Machine-learning estimates, not calculations

Compound, Theory, Remark, W_sep [J m-2]
P63/mmc Ti(0001) on P4/nmm LaOF(100), ML-predicted r²SCAN+rVV10, this method failed a lab check: work of separation, 1.55
Fm-3m Fe3Al(110) on R-3m Ba3Nb2O8(01-12), ML-predicted r²SCAN+rVV10, this method failed a lab check: work of separation, 1.07
Ag(111) [Fm-3m] deposited on Ta3B2(110) [P4/mbm], ML-predicted r²SCAN+rVV10, -, 2.94
YSi(111) [Cmcm] deposited on YP(100) [Fm-3m], ML-predicted r²SCAN+rVV10, -, 1.16
Cr2AlC(10-10) [P63/mmc] deposited on Co2B(211) [I4/mcm], ML-predicted r²SCAN+rVV10, -, 2.69
PaAs2(001) [P4/nmm] deposited on YGe3(010) [Cmcm], ML-predicted r²SCAN+rVV10, -, 1.85
PdCoO2(01-12) [R-3m] deposited on YH2(111) [Fm-3m], ML-predicted r²SCAN+rVV10, -, 2.75
SrTiN2(001) [P4/nmm] deposited on Ba3Nb2O8(01-12) [R-3m], ML-predicted r²SCAN+rVV10, -, 0.78